Surrogate-model predictions

- trigonal SrZn2P2(0001)/cubic CdS(111)B stack: ML-predicted r2SCAN+rVV10 work of separation 1 J m-2
- P4/nmm PbBrF(001) on Fd-3m ZnGa2O4(100): ML-predicted r2SCAN+rVV10 work of separation 0.92 J m-2
- tetragonal Ta4N5(100)/hcp Os(10-10) stack: ML-predicted r2SCAN+rVV10 work of separation 3.71 J m-2
- P42/mnm IrO2(110) on P63/mmc Mg(0001): ML-predicted r2SCAN+rVV10 work of separation 3.53 J m-2
- tetragonal W5Si3(110)/tetragonal NbTe4(110) stack: ML-predicted r2SCAN+rVV10 work of separation 2.01 J m-2
- cubic C(111)/hexagonal MoS2(0001) stack: ML-predicted r2SCAN+rVV10 work of separation 0.99 J m-2
- FeB-type ZrGe(001)/tetragonal MoSi2(110) stack: ML-predicted r2SCAN+rVV10 work of separation 2.73 J m-2
- orthorhombic RuB2(110)/cubic Laves phase PrPt2(110) stack: ML-predicted r2SCAN+rVV10 work of separation 3.51 J m-2
- rhombohedral Pt3Te4(0001)/rock-salt MgO(100) stack: ML-predicted r2SCAN+rVV10 (remark: this method failed a lab check: work of separation) work of separation 0.4 J m-2
- orthorhombic ZrGe2(010)/orthorhombic antiperovskite Ba3GeO(010) stack: ML-predicted r2SCAN+rVV10 (remark: this method failed a lab check: work of separation) work of separation 1.2 J m-2
- hexagonal NbSi2(0001)/rhombohedral PtTe(0001) stack: ML-predicted r2SCAN+rVV10 work of separation 1.39 J m-2
- η′-Cu6Sn5(001)/cubic HfRu(100) stack: ML-predicted r2SCAN+rVV10 work of separation 3.84 J m-2
- CsCl-type ThTe(111)/cubic TaC(100) stack: ML-predicted r2SCAN+rVV10 work of separation 1.9 J m-2
- cubic Nb3Ge(111)/rhombohedral Sb2Te3(0001) stack: ML-predicted r2SCAN+rVV10 (remark: this method failed a lab check: work of separation) work of separation 2.41 J m-2
- orthorhombic Mo2C(101)/L10 MnPt(110) stack: ML-predicted r2SCAN+rVV10 work of separation 3.65 J m-2
- tetragonal AlInP2(100) [zincblende (110)]/rhombohedral SrCN2(01-12) stack: ML-predicted r2SCAN+rVV10 work of separation 1.33 J m-2